Estimates from a network trained on simulations for real and hypothetical materials (not simulated directly).

interface of InAs with Al0.625Ga0.375As0.375Sb0.625, (001) orientation, at the in-plane lattice constant of GaSb
functional: ML-HSE06+SOC
remark: this method failed a lab check
conduction band offset ΔEc (positive if lower in the first layer): 1.16 eV

a-SiO2/(Ac,Ba)Ox/a-HfO2 (Ac:Ba = 75:25 in the interlayer)
functional: ML-r2SCAN meta-GGA
remark: a learned potential made the glass; this method failed a lab check; the HfO2 is largely crystalline
ΔVT: -0.826 V

Pm-3n V3Sn(100) on P63/mmc BN(0001)
functional: ML-r2SCAN+rVV10
remark: this method failed a lab check
work of separation: 0.53 J/m^2

triclinic CrN10 (P-1), pair of Cr_N and N_Cr antisite defects, charge: 0
functional: ML-r2SCAN+rVV10
site-exchange energy for two neighboring atoms: 4.05 eV

NaLiCu2Pd2S4 (Pmmm)
functional: ML-r2SCAN+rVV10
elastic shear modulus: 20.6 GPa

monoclinic RbZn3AuO5(010) surface (Cm)
functional: ML-r2SCAN meta-GGA
VBM depth below vacuum: 4.97 eV

trigonal CsKSeO3 (P-3m1)
functional: ML-r2SCAN meta-GGA
ion-clamped dielectric constant: 2.62

TaIr–ZnTe (001) interface
functional: ML-r2SCAN with HSE06 band edges
remark: this method failed a lab check
Ec − EF at the interface: 1.37 eV

V2InSi6 (Cccm)
functional: ML-r2SCAN meta-GGA
bulk modulus K: 142 GPa

TaB–Ge (001) interface
functional: ML-r2SCAN with HSE06 band edges
remark: this method failed a lab check
Ec − EF at the interface: 0.61 eV

monoclinic BaY2Si2S8 (Cc)
functional: ML-DD-RSH-CAM with spin-orbit coupling
estimated band-gap energy: 4.42 eV

cubic CdS (110) on top of YNiSb (110)
functional: ML-r2SCAN+rVV10
remark: this method failed a lab check
work of separation: 1.57 J/m^2

FeSi (100) on top of hexagonal MoTe2 (0001)
functional: ML-r2SCAN+rVV10
remark: this method failed a lab check
work of separation: 1.09 J/m^2

orthorhombic MgCaZnSbAs(100) surface (Cmc21), from the bulk band edges
functional: ML-r2SCAN+rVV10
VBM depth below vacuum: 4.08 eV

BeTi on amorphous Al2O3
functional: ML-r2SCAN meta-GGA
remark: a learned potential made the glass
work of adhesion Wad for rigid separation: 3.61 J/m^2

Ag2GaAlTe4 (I-4), Si on Ga's site, in the growth that favours it most
functional: ML-r2SCAN+rVV10 with HSE06 band edges
remark: further charges may be stable
E_form (EF at midgap): 0.75 eV

tetragonal Mn5SeS4 (I-4m2), at 300 K
functional: ML-r2SCAN meta-GGA
lattice contribution to thermal conductivity in the isotopically pure limit: 10.0 W/(m K)

triclinic Sr5YMoO5NF6(10-2) surface (P1)
functional: ML-r2SCAN+rVV10
surface energy γ: 0.80 J/m^2

monoclinic RbTi2FeBi2O10(100) surface (P21/c)
functional: ML-r2SCAN meta-GGA
surface energy γ: 0.49 J/m^2

GaC7 (P63/mmc), (0001) surface
functional: ML-r2SCAN+D4
vacuum work function: 4.04 eV

amorphous Si76Gd24 oxynitride with 40% N
functional: ML-r2SCAN meta-GGA
remark: a learned potential made the glass
per-atom formation energy: -2.24 eV/atom

orthorhombic Ag6Zn5 (Ama2)
functional: ML-r2SCAN, quasi-harmonic to first order
average linear CTE at room temperature (r2SCAN): 21.7 10⁻⁶/K

tetragonal CaSnSb2 (I-42d)
functional: ML-r2SCAN+rVV10
directionally averaged lattice thermal conductivity κl at room temperature for a monoisotopic composition (Peierls–Boltzmann equation, r2SCAN): 0.66 W/(m K)

platinum containing dissolved rhodium at 800 kelvin
functional: ML-r2SCAN meta-GGA
Gibbs free energy of grain boundary segregation: 0.07 eV

P42/mnm V8N(110) on Pca21 CoAsS(010), fit 3
functional: ML-r2SCAN+rVV10 with HSE06 band edges
remark: this method failed a lab check
Ec − EF at the interface: 0.71 eV

interface of Hg0.3125Cd0.6875S0.125Te0.875 with CdTe, (110) orientation, at the in-plane lattice constant of InSb
functional: ML-HSE06+SOC
remark: this method failed a lab check
conduction band offset ΔEc (positive if lower in the first layer): 0.62 eV

monoclinic Bi2NiF8 (C2/m)
functional: ML-r2SCAN+U
elastic shear modulus: 24.1 GPa

monoclinic PbB2S4 (P2/m)
functional: ML-DD-RSH-CAM with spin-orbit coupling
estimated band-gap energy: 2.49 eV

orthorhombic Sr2GaAlTe5 (Cmc21)
functional: ML-r2SCAN and r2SCAN+rVV10
static dielectric constant κ: 16.1

trigonal Mg9Al5Zn6Te8Rh12 (P-3m1), neutral vacant Al site (VAl), Al-rich
functional: ML-r2SCAN meta-GGA
E_f: 2.59 eV

BaTaF7 (Pa-3), W on Ta's site
functional: ML-DD-RSH-CAM
remark: further charges may be stable
(+/0) thermodynamic transition level above the valence band edge: 6.33 eV

tetragonal Sc4ZnS3 (I4/mmm)
functional: ML-r2SCAN+rVV10
ΔHf: -1.70 eV/atom